Source of all values: a machine-learned model estimating the named method's output, not calculations or measurements. Some random noise has been added.

The estimated HSE06 prediction for the neutral-pair binding energy of Sn substituting for Si and the Fe interstitial side by side in Si (Fd-3m) is about 0.1 eV.
Next is Ag(111) on Al-ended 211 MAX-type Ti2AlC(0001) with a sheet density of 6.2e14 Cl atoms per cm² between them (remark: not checked against measurements), where estimated r2SCAN puts the relaxed work of adhesion at 0.32 J/m2.
At the estimated r2SCAN+rVV10 level, the relaxed separation work (lower of the values for leaving the impurity on the film or on the substrate) for the interface between Sn(100) and Mo2N(100) (anti-anatase structure) containing 5.0 atoms of C per square nanometre (remark: this method has passed no lab check, and failed one on pairs that react) is 0.4 J/m².
The entry for the vanadium interstitial at the buried interface of amorphous Y0.8Ta0.2O1.7-covered SiGe3(001) (remark: an idealized interface; a learned potential made the glass) records the estimated r2SCAN dopant segregation energy as about -2.37 eV.
